# Estimates from a network trained on simulations for possibly hypothetical materials (not calculations)

ML-RPBE predicts that the (021) orthorhombic PdCrSb₂O₈ surface (Cmmm) has an E_ads of OOH (RPBE) of 3.82 eV.